Rough figures, taken from calculations and perturbed at random.

The approximate r2SCAN+rVV10 with HSE06 band edges result for the CBM of Mo0.75W0.25Se2 relative to PtSeS of a vertical W0.25Mo0.75Se2/PtSeS heterostructure of monolayers is about 0.69 eV.
This section concerns a Σ3(112) grain boundary in Mo with O at interstitial site 2 and substitutional O at the tight site in a 2-fold supercell, whose segregation energy normalized by the number of defects in approximate r2SCAN (Ansatz, relaxing) is -1.32 eV.
We report the approximate r2SCAN W_sep (unrelaxed) for Ta3Sr on amorphous ZrO2 (remark: a learned potential made the glass) as about 3.70 J/m^2.
Modelling arsenic diffusing interstitially in ZrSiO4 (#141, zircon-type, +3 charge state) with approximate HSE06, one finds that the migration energy barrier along the [0 0 1] direction is about 1.4 eV.
The approximate HSE06 functional places the binding energy Eb (isolated defects minus complex) for Fermi level in the middle of the gap for the copper–silicon complex (CuZn–SiZn) in wurtzite ZnO (#186) at 0.02 eV.
Approximate r2SCAN predicts the shift in band alignment of Al0.25Ga0.75As with respect to GaAs for the Al0.25Ga0.75As/GaAs(001) heterojunction with an interfacial Bi_As defect (sheet concentration of 1.56×10¹⁴ atoms/cm²) to be 0.02 eV.
In this work, the grain boundary segregation energy for the lowest-energy site for Ni in Pt at 400 K at the approximate r2SCAN level is about -0.3 eV.
Based on approximate r2SCAN+rVV10 with HSE06 band edges, the VBM of GaS relative to CdI2 for a vertical CdI2/GaS heterostructure of monolayers (remark: this method failed a lab check: barrier for holes) is estimated at about -0.49 eV.
The table lists the approximate r2SCAN energy of segregation to the interface from within Si0.75Ge0.25 for interstitial Cu at the Si/Si0.75Ge0.25(001) interface (sheet concentration of 0.83×10¹⁴ atoms/cm²) (remark: the alloy is an ordered stand-in) as about -0.09 eV.
This section concerns Al on B's site next to Be on B's site in h-BN (P63/mmc), whose binding energy Eb (isolated defects minus complex) for Al_B^× + Be_B′ -> (Al_B-Be_B)′ in approximate r2SCAN is about 0.2 eV.
The approximate r2SCAN prediction for the migration energy barrier along the [0 1 0] direction of phosphorus diffusing interstitially in Al2O3 (#12, θ-phase, +5 charge state) (remark: r2SCAN's barrier changed by +0.41 eV from the smaller supercell to the larger, so it may not be converged in the cell's size; In r2SCAN a form with the displaced host atom further from the guest, or the host further rearranged, lies up to 0.6 eV below the lowest compact form) is about 2.5 eV.
